Rough figures, taken from calculations and perturbed at random

zircon-type hafnium silicate, interstitial indium (In(i)) diffusion, q = +3
functional: approximate HSE06
E_mig along [0 0 1]: 0.64 eV